Estimated by a model fitted to DFT

## monoclinic HfO2 in P21/c, B on Hf's site next to S on O's site
ML-HSE06 results
remark: shallow levels aren't counted
(2-/3-) triple acceptor level above the valence band: 5.53 eV

## 3C-carborundum, $\mathrm{B_{Si}}$–$\mathrm{Sn_{Si}}$
ML-estimated HSE06 results
remark: shallow levels aren't counted
(0/1-) acceptor level above the valence band: 0.48 eV

## monoclinic zirconium(IV) oxide in P2$_1$/c, no. 14, $\mathrm{N_{O}}$–$\mathrm{O_{i}}$
ML-estimated HSE06 results
association energy (n-type limit, E$_F$ = E$_c$, > 0 is attractive): -0.28 eV

## ceria (ceric oxide), $\mathrm{Cl_{O}}$–$\mathrm{Ga_{O}}$
ML-HSE06 results
remark: shallow levels aren't counted
(6+/4+) transition level above the valence band: 1.61 eV